{"compound": "Nb6TlIr5", "space_group": "Cmmm", "method": "ML-DFT (r2SCAN)", "plasma frequency [eV]": 5.44}
{"compound": "Sr2Ca6Al3InCu2", "space_group": "Cm", "method": "ML-DFT (r2SCAN)", "plasma frequency [eV]": 2.34}
{"compound": "Cu4HfSi3Y2", "space_group": "P-4m2", "method": "ML-DFT (r2SCAN)", "plasma frequency [eV]": 3.05}
{"compound": "B4GaTi3", "space_group": "Pmmm", "method": "ML-DFT (r2SCAN)", "plasma frequency [eV]": 3.29}
{"compound": "Ge2Ti2W", "space_group": "I41/a", "method": "ML-DFT (r2SCAN)", "plasma frequency [eV]": 2.16}
{"compound": "O5Ru2Zn", "space_group": "C2/c", "method": "ML-DFT (r2SCAN)", "plasma frequency [eV]": 1.21}
{"compound": "CoRh3Mn2", "space_group": "P4/mmm", "method": "ML-DFT (r2SCAN)", "plasma frequency [eV]": 4.96}
{"compound": "Cr4GeTe8", "space_group": "F-43m", "method": "ML-r2SCAN+rVV10", "plasma frequency [eV]": 1.67}
{"compound": "MgMoRu2", "space_group": "P4/mmm", "method": "ML-DFT (r2SCAN)", "plasma frequency [eV]": 4.10}
{"compound": "Ba7Mg3", "space_group": "P63mc", "method": "ML-DFT (r2SCAN)", "plasma frequency [eV]": 1.16}
{"compound": "GaNi2Zn", "space_group": "P21", "method": "ML-DFT (r2SCAN)", "plasma frequency [eV]": 4.54}
{"compound": "Ni2Re3Zr3", "space_group": "Cmcm", "method": "ML-DFT (r2SCAN)", "plasma frequency [eV]": 2.79}
{"compound": "LuNb14Se30Zn7", "space_group": "P4/mmm", "method": "ML-DFT (r2SCAN)", "plasma frequency [eV]": 1.27}
{"compound": "Mg5Sc2Zr", "space_group": "I4/mmm", "method": "ML-DFT (r2SCAN)", "plasma frequency [eV]": 3.06}
{"compound": "Fe3NiZr4", "space_group": "Pmmn", "method": "ML-DFT (r2SCAN)", "plasma frequency [eV]": 3.04}
{"compound": "Mg3Pd4Y2", "space_group": "P-3m1", "method": "ML-DFT (r2SCAN)", "plasma frequency [eV]": 4.75}
{"compound": "CuInPd2", "space_group": "I4/mmm", "method": "ML-DFT (r2SCAN)", "plasma frequency [eV]": 7.14}
{"compound": "LiLaY2Sb4", "space_group": "P2/m", "method": "ML-r2SCAN+rVV10", "plasma frequency [eV]": 2.95}
{"compound": "Cr2TaTe6", "space_group": "C2/m", "method": "ML-r2SCAN+rVV10", "plasma frequency [eV]": 2.27}
{"compound": "CoRh3Bi8", "space_group": "P2/m", "method": "ML-r2SCAN+rVV10", "plasma frequency [eV]": 3.49}
{"compound": "Ga10La3Sr6Zn11", "space_group": "Pm", "method": "ML-DFT (r2SCAN)", "plasma frequency [eV]": 2.44}
{"compound": "Ag3Au2Sr8", "space_group": "P-31m", "method": "ML-DFT (r2SCAN)", "plasma frequency [eV]": 2.29}
{"compound": "CoIn3Se8", "space_group": "C2/m", "method": "ML-DFT (r2SCAN)", "plasma frequency [eV]": 1.81}
{"compound": "Al4BaPPd4", "space_group": "P-1", "method": "ML-DFT (r2SCAN)", "plasma frequency [eV]": 3.73}